Estimated by a model fitted to DFT

Bi on C's site next to S on Si's site in 4H-SiC [P63mc] was studied in estimated HSE (remark: shallow levels aren't counted), where its charge-state transition level (+/0) referenced to the VBM equals 2.52 eV.
Within estimated HSE, La_Mg-Ga_Mg in magnesium monoxide (remark: shallow levels aren't counted) is found to have a charge-state transition level (2+/0) referenced to the VBM of 5.16 eV.
In on Al's site next to Ta on Al's site in wurtzite AlN [P63mc] was studied in ML-predicted HSE (remark: shallow levels aren't counted), where its charge-state transition level (+/0) referenced to the VBM equals 4.31 eV.
Ga on Be's site next to interstitial Cr in wurtzite BeO [P63mc] was studied in ML-estimated HSE (remark: shallow levels aren't counted), where its charge-state transition level (4+/3+) referenced to the VBM equals 1.2 eV.
V_Hf-Al_Hf in monoclinic hafnium(IV) oxide [P2₁/c] was studied in ML-HSE (remark: shallow levels aren't counted), where its charge-state transition level (-/3-) referenced to the VBM equals 2.05 eV.
V_C-Ca_C in cubic diamond (carbon) was studied in ML-predicted HSE (remark: shallow levels aren't counted), where its charge-state transition level (2-/3-) referenced to the VBM equals 4.41 eV.
Within ML-estimated HSE, Oᵢ-Sb_Ga in gallium mononitride (remark: shallow levels aren't counted) is found to have a charge-state transition level (2+/0) referenced to the VBM of 1.65 eV.
P_O-Nb_Sn in rutile tin(IV) oxide [P4₂/mnm] was studied in surrogate HSE (remark: shallow levels aren't counted), where its charge-state transition level (4+/2+) referenced to the VBM equals 1.21 eV.
Mnᵢ-Ga_Zn in zinc monoxide was studied in estimated HSE (remark: shallow levels aren't counted), where its charge-state transition level (+/0) referenced to the VBM equals 2.51 eV.
Within surrogate HSE, V_In-I_O in cubic diindium trioxide (remark: shallow levels aren't counted) is found to have a charge-state transition level (3+/2+) referenced to the VBM of 0.47 eV.
Hᵢ-W_La in A-type lanthanum sesquioxide was studied in ML-predicted HSE (remark: shallow levels aren't counted), where its charge-state transition level (0/-) referenced to the VBM equals 4.36 eV.
Nᵢ-V_Si in elemental silicon was studied in ML-predicted HSE (remark: shallow levels aren't counted), where its charge-state transition level (0/-) referenced to the VBM equals 0.78 eV.
Se_Ge-As_Si in zinc-blende SiGe (ordered alloy) was studied in surrogate HSE (remark: shallow levels aren't counted), where its charge-state transition level (+/0) referenced to the VBM equals 0.98 eV.
Naᵢ-V_S in 2H-tungsten(IV) sulfide was studied in estimated HSE (remark: shallow levels aren't counted), where its charge-state transition level (0/-) referenced to the VBM equals 1.49 eV.
Zn_Si-C_N in beta-trisilicon tetranitride [P6₃/m] was studied in ML-HSE (remark: shallow levels aren't counted), where its charge-state transition level (+/0) referenced to the VBM equals 1 eV.
Within estimated HSE, Hf_Si-As_Si in alpha-quartz silicon(IV) oxide (remark: shallow levels aren't counted) is found to have a charge-state transition level (+/-) referenced to the VBM of 4.12 eV.
N_O-Al_In in monoclinic indium gallium zinc oxide [P2/m] (ordered alloy) was studied in surrogate HSE (remark: shallow levels aren't counted), where its charge-state transition level (4+/0) referenced to the VBM equals 1.21 eV.
Within surrogate HSE, Oᵢ-Ta_Al in sapphire (aluminum(III) oxide) (remark: shallow levels aren't counted) is found to have a charge-state transition level (3+/2+) referenced to the VBM of 0.12 eV.
O_N-F_O in orthorhombic disilicon dinitride oxide [Cmc2₁] was studied in ML-HSE (remark: shallow levels aren't counted), where its charge-state transition level (2+/0) referenced to the VBM equals 2.69 eV.
Nᵢ-Mg_Zn in zinc telluride was studied in ML-predicted HSE (remark: shallow levels aren't counted), where its charge-state transition level (+/0) referenced to the VBM equals 0.15 eV.
Ca on Zr's site next to a vacancy of Si in ZrSiO4 [I41/amd] was studied in estimated HSE (remark: shallow levels aren't counted), where its charge-state transition level (3-/6-) referenced to the VBM equals 3.55 eV.
Within ML-estimated HSE, F on O's site next to Mn on Ti's site in rutile TiO2 [P42/mnm] (remark: shallow levels aren't counted) is found to have a charge-state transition level (0/-) referenced to the VBM of 3.17 eV.
Within estimated HSE, Cu on Ga's site next to Mg on Ga's site in zinc-blende GaAs [F-43m] (remark: shallow levels aren't counted) is found to have a charge-state transition level (-/2-) referenced to the VBM of 0.43 eV.
Within ML-HSE, W_Cd-F_Te in cadmium(II) telluride (remark: shallow levels aren't counted) is found to have a charge-state transition level (2+/+) referenced to the VBM of 0.61 eV.